At the ML-r2SCAN+U level, Cs2InF5 (C2/m) shows a vibrational contribution to the free energy at 200 K of 7 meV/atom. At the ML-r2SCAN level, Cu8GeO6 (Pm) shows a vibrational contribution to the free energy at 200 K of 32 meV/atom.